Neural-network predictions for known or invented materials (not first-principles results).

ML-r²SCAN+rVV10 run on C0.65H0.31O0.04 glass (ρ = 2.719 g/cm³) (remark: a learned potential made the glass) finished: formation energy relative to the pure elements = 0.2 eV atom⁻¹
ML-r²SCAN+rVV10 run on glassy Ga0.53Mg0.47 (ρ = 2.599 g/cm³) (remark: a learned potential made the glass) finished: formation energy relative to the pure elements = 0.1 eV atom⁻¹
ML-r2SCAN meta-GGA run on glassy W0.38Ni0.25Fe0.19Si0.18 (remark: a learned potential made the glass) finished: formation energy relative to the pure elements = 0.1 eV atom⁻¹
ML-r²SCAN+rVV10 run on Se0.49Ge0.36Te0.1S0.05 glass (remark: a learned potential made the glass) finished: formation energy relative to the pure elements = -0.1 eV atom⁻¹
ML-r2SCAN meta-GGA run on glassy Ni0.48Ba0.43Si0.09 (remark: a learned potential made the glass) finished: formation energy relative to the pure elements = -0.2 eV atom⁻¹
ML-r²SCAN+rVV10 run on Ga0.44In0.38Ge0.18Ox glass (remark: a learned potential made the glass) finished: formation energy relative to the pure elements = -1.9 eV atom⁻¹
ML-r²SCAN+rVV10 run on amorphous Sc73B17P10 oxide (remark: a learned potential made the glass) finished: formation energy relative to the pure elements = -3.5 eV atom⁻¹
ML-r²SCAN+rVV10 run on amorphous Ca6In12Te67S15 (remark: a learned potential made the glass) finished: formation energy relative to the pure elements = -0.2 eV atom⁻¹